Estimates, from a fitted model

For each compound: ML-estimated photoelectric work function [electronvolts]; ML-estimated characteristic Debye temperature [kelvin]
Dy0.94Ce0.06, 3.17 170
TbN6, 4.71 322
Ce0.7Lu0.3B6.09, 2.73 660
CaNi6, 4.10 412
Na2CoCl4, 4.49 249
CsFe2Bi2 (No. 139), 2.14 150
Y2N, 2.83 373
Ga4S3, 4.66 308
BaCuSeH, 3.83 248
Sc0.15Lu0.85, 3.32 187
La0.5Sr0.5B6 (No. 221), 2.60 842
Hf2Ir, 4.09 185
NaN8, 4.91 298
LiB2 (No. 191), 3.61 967
NiN2, 4.99 632
MgBe2ZnSe4, 5.14 334